Properties predicted by machine learning for materials that may not exist (not first-principles results)

We ran ML-r2SCAN+D3 on Se₀.₇₇As₀.₁₆Ga₀.₀₇ glass (remark: a learned potential made the glass) and found that its estimated Eg (without band tails) is 1.5 eV.
When amorphous Ga62Al25Sr8Fe5 oxide is calculated with ML-hybrid DFT (HSE06) (remark: a learned potential made the glass), the estimated bandgap energy with band tails included is 4.3 eV.
We ran ML-r2SCAN+D3 on Se₀.₄₈Te₀.₂₉Ge₀.₂₃ glass (remark: a learned potential made the glass) and found that its estimated Eg (without band tails) is 1.4 eV.
We ran ML-r2SCAN+D3 on amorphous Ge56S44 (remark: a learned potential made the glass) and found that its estimated Eg (without band tails) is 1.5 eV.
We ran ML-DFT (r2SCAN) on Al₀.₄₆Si₀.₂₆Y₀.₂₅Ti₀.₀₃O₁.₆₅ glass (remark: a learned potential made the glass) and found that its estimated bandgap energy with band tails included is 3.7 eV.
When Se₀.₆₁As₀.₂₆Br₀.₁₃ glass is calculated with ML-hybrid DFT (HSE06) (remark: a learned potential made the glass), the estimated Eg (without band tails) is 2.2 eV.
We ran ML-hybrid DFT (HSE06) on Sr₀.₅₈Si₀.₃₁Sc₀.₁₁O₁.₃₇ glass (remark: a learned potential made the glass) and found that its estimated bandgap energy with band tails included is 5.0 eV.
We ran ML-r2SCAN+D3 on Sb₀.₄₁Ga₀.₃₂Ge₀.₂₇ glass (remark: a learned potential made the glass) and found that its estimated Eg (without band tails) is 1.2 eV.